Estimated by a model fitted to DFT

R3m GeTe(11-20) on P6222 CrSi2(10-10) by ML-r2SCAN+rVV10 -> work of separation 1.94 J/m²
Cmcm VB(010) on Fm-3m YH2(111) by ML-r2SCAN+rVV10 -> work of separation 2.67 J/m²
Pnma MoO3(100) covered by Fm-3m LaMg3(111) by ML-r2SCAN+rVV10 (remark: this method failed a lab check: work of separation) -> work of separation 4.4 J/m²
Pm-3m ErMg(100) covered by I4/mmm NbGa3(101) by ML-r2SCAN+rVV10 -> work of separation 3.02 J/m²
Im-3m Li(111) covered by Fm-3m YPo(100) by ML-r2SCAN+rVV10 -> work of separation 0.67 J/m²
Pa-3 PtAs2(110) on F-43m AlSb(110) by ML-r2SCAN+rVV10 -> work of separation 1.44 J/m²
I4/mmm Ba2ZnN2(001) covered by P42/mnm V8N(100) by ML-r2SCAN+rVV10 (remark: this method failed a lab check: work of separation) -> work of separation 2.14 J/m²
I-42m Zr3GeO8(001) on Pbca HfO2(010) by ML-r2SCAN+rVV10 -> work of separation 3.49 J/m²
Pm-3m RuAl(111) covered by Fm-3m NiSi2(111) by ML-r2SCAN+rVV10 -> work of separation 5.29 J/m²
F-43m BN(110) covered by I4/mmm TiH2(112) by ML-r2SCAN+rVV10 (remark: this method failed a lab check: work of separation) -> work of separation 1.46 J/m²
Cmmm Ta5B6(010) covered by Pnnm NiSb2(101) by ML-r2SCAN+rVV10 -> work of separation 2.81 J/m²
Pnnm PtGe2(010) on Pm-3n V3Si(100) by ML-r2SCAN+rVV10 -> work of separation 3.34 J/m²